# Values estimated by a neural network

compound  space group  system  method  remark  result
monoclinic AgLa5Ge3TeS2  P21/m, monoclinic  (101) facet  ML-r2SCAN meta-GGA  -  vacuum work function 3.04 eV
triclinic C30H34P2S2  P1, triclinic  P_i defect  ML-HSE06 hybrid DFT  further charges may be stable  (0/1+) thermodynamic transition level above the valence band edge 1.45 eV
CuCdGeSiTe4  I-4  -  ML-HSE06+D3  -  enthalpy of formation -0.11 eV atom⁻¹
ScPd3 in contact with Cd2SeTe(001)  -  -  ML-r2SCAN with HSE06 band edges  this method failed a lab check  electron injection barrier -0.08 eV
lithium zinc phosphide (110) on copper(110), lattice match 4  -  -  ML-r2SCAN+rVV10  this method failed a lab check  work per unit area to separate the interface into two free surfaces 1.98 J/m^2
tetragonal Al2Zn  I4/mcm, tetragonal  (101) facet  ML-DFT (PBEsol)  -  surface energy per unit area 0.96 J/m^2
trigonal Ta2GaO6  P-31m, trigonal  (10-12) facet  ML-DFT (PBEsol)  -  vacuum work function 4.83 eV
SrSnO3  Cmcm  (023) surface, from the bulk band edges  ML-HSE06 hybrid DFT  -  ionization energy 6.90 eV
monoclinic Sn2Zr3S8  C2/m, monoclinic  Zr_Sn defect  ML-r2SCAN+rVV10 with HSE06 band edges  further charges may be stable  (0/1+) thermodynamic transition level above the valence band edge 1.18 eV
orthorhombic Gd3SbO7  Cmcm, orthorhombic  (170) facet, from the bulk band edges  ML-HSE06 hybrid DFT  -  ionization energy 6.94 eV
monoclinic CaGeP2O8  C2/c, monoclinic  -  ML-PBE0  -  estimated band-gap energy 7.30 eV
hexagonal B12Ir2OsRu3  P63mc, hexagonal  V_B[0] defect, B-rich limit  ML-r2SCAN meta-GGA  -  formation enthalpy 0.34 eV